Surrogate-model predictions

a Mn2Au (001)/CaTiO3 (010) junction was studied in ML-predicted r2SCAN+rVV10 (remark: this method failed a lab check: work of separation), where its work of separation equals 1.99 J m-2. Nb(110) on Al-ended LiAlO2(101) (γ-LiAlO2 structure) was studied in ML-predicted r2SCAN+rVV10 (remark: this method failed a lab check: a work of adhesion's change between two substrates), where its work of separation equals 2.07 J m-2. a Sb (0001)/AuSn (0001) junction was studied in ML-predicted r2SCAN+rVV10, where its work of separation equals 1.22 J m-2. Within ML-predicted r2SCAN+rVV10, a WB (001)/ZnO (10-10) junction (remark: this method failed a lab check: work of separation) is found to have a work of separation of 1.8 J m-2. Within ML-predicted r2SCAN+rVV10, an Ag2F (10-10)/Pd3Sn (100) junction is found to have a work of separation of 2.12 J m-2. a TaN (10-10) [P-6m2]/BaNb4O6 (100) junction was studied in ML-predicted r2SCAN+rVV10, where its work of separation equals 3.6 J m-2. Au (111) bonded to SnO2-terminated BaSnO3 (001) was studied in ML-predicted r2SCAN+rVV10 (remark: this method failed a lab check: a work of adhesion's change between two substrates), where its work of separation equals 0.99 J m-2. P4/mmm CoPt(100) on P-421c Pd4Se(100) was studied in ML-predicted r2SCAN+rVV10, where its work of separation equals 3.61 J m-2. an IrGe (001)/YPt2 (100) junction was studied in ML-predicted r2SCAN+rVV10, where its work of separation equals 3.39 J m-2. Within ML-predicted r2SCAN+rVV10, a Co2FeAl (111)/CaAg (010) junction is found to have a work of separation of 2.34 J m-2. a MgAl2C2 (0001)/ZrSiO4 (100) junction was studied in ML-predicted r2SCAN+rVV10, where its work of separation equals 1.36 J m-2. a cubic C (110)/CuAlTe2 (110) junction was studied in ML-predicted r2SCAN+rVV10, where its work of separation equals 2.14 J m-2. Within ML-predicted r2SCAN+rVV10, a NbP (103)/CuAlSe2 (101) junction (remark: this method failed a lab check: work of separation) is found to have a work of separation of 0.96 J m-2. a CuSe2 (010)/Bi2SiO5 (100) junction was studied in ML-predicted r2SCAN+rVV10 (remark: this method failed a lab check: work of separation), where its work of separation equals 0.38 J m-2. Within ML-predicted r2SCAN+rVV10, a VTc (111)/WSe2 (0001) junction (remark: this method failed a lab check: work of separation) is found to have a work of separation of 1.2 J m-2. Ru (0001) bonded to Ti-terminated Ti5Si3 (0001) was studied in ML-predicted r2SCAN+rVV10 (remark: this method has passed no lab check, and failed one on pairs that react), where its work of separation equals 4.82 J m-2.